Estimated by a model fitted to DFT

With ML-estimated DFT (r2SCAN), we obtain for diffusion of interstitial Be in SiC (No. 216) (3C, charge state 0) a migration barrier of 2 eV.
Calculations on the complex formed by substitutional Te and substitutional K in Ge with estimated hybrid DFT (HSE06) (remark: shallow levels aren't counted) yield a (+1/0) thermodynamic transition level above the valence band edge of 0.25 eV.
With ML-predicted hybrid DFT (HSE06), we obtain for the complex formed by a S monovacancy and a Mg-on-W substitution in tungstenite (WS₂) (No. 194) (remark: shallow levels aren't counted) a (0/−1) thermodynamic transition level above the valence band edge of 0.67 eV.
With ML-estimated hybrid DFT (HSE06), we obtain for the complex formed by a Cu interstitial defect and a Hf monovacancy in m-HfO₂ an association energy for V_Hf⁻¹ + Cuᵢ⁺² → (V_Hf–Cuᵢ)⁺¹ (positive means attraction) of 2.9 eV.
Calculations on the complex formed by a Fe interstitial defect and a Na-on-Zn substitution in zinc oxide (ZnO) with ML-estimated hybrid DFT (HSE06) (remark: shallow levels aren't counted) yield a (+2/+1) thermodynamic transition level above the valence band edge of 0.89 eV.
With estimated hybrid DFT (HSE06), we obtain for B on In's site next to Be on Ga's site in InGaZnO4 (P2/m) (an ordered alloy) (remark: shallow levels aren't counted) a (0/−1) thermodynamic transition level above the valence band edge of 1.01 eV.
Calculations on the complex formed by a Si monovacancy and a Ca-on-Si substitution in beta-Si₃N₄ with ML-hybrid DFT (HSE06) yield an association energy for Fermi energy at mid-gap (positive means attraction) of -0.16 eV.
With ML-hybrid DFT (HSE06), we obtain for the complex formed by a W-on-Al substitution and a Li-on-Al substitution in aluminum nitride (AlN) (remark: shallow levels aren't counted) a (−1/−2) thermodynamic transition level above the valence band edge of 4.95 eV.
Calculations on Ti on Sc's site next to interstitial F in cubic Sc2O3 (Ia-3) with surrogate hybrid DFT (HSE06) yield an association energy for Ti_Sc⁰ + Fᵢ⁻¹ → (Ti_Sc–Fᵢ)⁻¹ (positive means attraction) of 0.2 eV.
With ML-hybrid DFT (HSE06), we obtain for a vacancy of Zr next to interstitial Be in ZrSiO4 (I41/amd) (remark: shallow levels aren't counted) a (+2/0) thermodynamic transition level above the valence band edge of 0.7 eV.
With ML-hybrid DFT (HSE06), we obtain for the complex formed by a Mn-on-Hf substitution and a Ba-on-Zr substitution in ordered Hf₀.₅Zr₀.₅O₂ (No. 7) (ordered alloy structure) an association energy for Ba_Zr⁻² + Mn_Hf⁻¹ → (Ba_Zr–Mn_Hf)⁻³ (positive means attraction) of 0.2 eV.
With surrogate hybrid DFT (HSE06), we obtain for the complex formed by a P-on-Ge substitution and a B-on-Si substitution in zinc-blende Si₀.₅Ge₀.₅ (ordered alloy structure) an association energy for B_Si⁻¹ + P_Ge⁺¹ → (B_Si–P_Ge)⁰ (positive means attraction) of 0.3 eV.
Calculations on the complex formed by a S-on-O substitution and a Mo-on-In substitution in c-In₂O₃ with estimated hybrid DFT (HSE06) (remark: shallow levels aren't counted) yield a (+3/+2) thermodynamic transition level above the valence band edge of 1.6 eV.
With ML-hybrid DFT (HSE06), we obtain for diffusion of interstitial C in GeO₂ (No. 152) (α-quartz, charge state +4) a migration barrier of 1.4 eV.
With ML-DFT (r2SCAN), we obtain for diffusion of interstitial Ge in gallium phosphide (GaP) (charge state +4) a migration barrier of 1.93 eV.
With ML-hybrid DFT (HSE06), we obtain for a vacancy of Hf next to interstitial K in HfSiO4 (I41/amd) an association energy for V_Hf⁰ + Kᵢ⁺¹ → (V_Hf–Kᵢ)⁺¹ (positive means attraction) of 2.51 eV.
Calculations on the complex formed by a F interstitial defect and a Be-on-B substitution in BN (No. 216) with ML-predicted hybrid DFT (HSE06) yield an association energy for Be_B⁻¹ + Fᵢ⁺¹ → (Be_B–Fᵢ)⁰ (positive means attraction) of 1.71 eV.
Calculations on the complex formed by a Li interstitial defect and a F interstitial defect in Si with ML-hybrid DFT (HSE06) (remark: shallow levels aren't counted) yield a (+2/0) thermodynamic transition level above the valence band edge of 0.29 eV.
With ML-hybrid DFT (HSE06), we obtain for the complex formed by a Sc-on-In substitution and a Ge-on-Ga substitution in CuAu-I ordered In₀.₅Ga₀.₅As (No. 115) (ordered alloy structure) an association energy for Ge_Ga⁺¹ + Sc_In⁰ → (Ge_Ga–Sc_In)⁺¹ (positive means attraction) of -0.02 eV.
Calculations on the complex formed by a P-on-Mg substitution and a C-on-O substitution in magnesium oxide (MgO) with ML-predicted hybrid DFT (HSE06) (remark: shallow levels aren't counted) yield a (+1/−1) thermodynamic transition level above the valence band edge of 4.09 eV.
With ML-estimated hybrid DFT (HSE06), we obtain for the complex formed by an O interstitial defect and a Sr-on-Ga substitution in gallium nitride (GaN) an association energy for Sr_Ga⁰ + Oᵢ⁺¹ → (Sr_Ga–Oᵢ)⁺¹ (positive means attraction) of 1.17 eV.
Calculations on the complex formed by an O-on-As substitution and an I-on-As substitution in gallium arsenide (GaAs) with ML-hybrid DFT (HSE06) (remark: shallow levels aren't counted) yield a (+3/+1) thermodynamic transition level below the conduction band edge of 1.11 eV.
Calculations on a vacancy of Si next to interstitial Fe in α-quartz SiO2 (P3221) with ML-estimated hybrid DFT (HSE06) yield an association energy for V_Si⁻² + Feᵢ⁰ → (V_Si–Feᵢ)⁻² (positive means attraction) of 5.28 eV.
With ML-predicted hybrid DFT (HSE06), we obtain for the complex formed by an Al monovacancy and a F-on-As substitution in aluminum arsenide (AlAs) (remark: shallow levels aren't counted) a (+1/0) thermodynamic transition level above the valence band edge of 0.57 eV.
With ML-predicted hybrid DFT (HSE06), we obtain for Ti on Mo's site next to W on Mo's site in 2H-MoS2 (P63/mmc) an association energy for Ti_Mo⁻² + W_Mo⁰ → (Ti_Mo–W_Mo)⁻² (positive means attraction) of -0.15 eV.
Calculations on diffusion of interstitial Se in gallium antimonide (GaSb) (charge state +2) with surrogate DFT (r2SCAN) yield a migration barrier of 0.97 eV.
Calculations on the complex formed by a Fe interstitial defect and a P-on-O substitution in hexagonal La₂O₃ (No. 164) with surrogate hybrid DFT (HSE06) yield an association energy for neutral defects (positive means attraction) of 1.55 eV.
Calculations on V_O-mediated I_O diffusion in strontium titanium oxide (SrTiO₃) (No. 140) (tetragonal, charge state +1) with surrogate DFT (r2SCAN) yield a migration barrier of 2.25 eV.
With ML-estimated DFT (r2SCAN), we obtain for V_Au-mediated Nb_Au diffusion in Au a migration barrier of 0.95 eV.
Calculations on the complex formed by a P-on-Si substitution and a Ge-on-Si substitution in Si₂N₂O (No. 36) with ML-estimated hybrid DFT (HSE06) (remark: shallow levels aren't counted) yield a (−1/−3) thermodynamic transition level above the valence band edge of 5.93 eV.
Calculations on Y on Sn's site next to interstitial Fe in alpha-SnO (P4/nmm) with ML-predicted hybrid DFT (HSE06) yield an association energy for neutral defects (positive means attraction) of 0.16 eV.
Calculations on the complex formed by a Na interstitial defect and substitutional Mg in diamond (C) with ML-estimated hybrid DFT (HSE06) (remark: shallow levels aren't counted) yield a (0/−1) thermodynamic transition level above the valence band edge of 2.24 eV.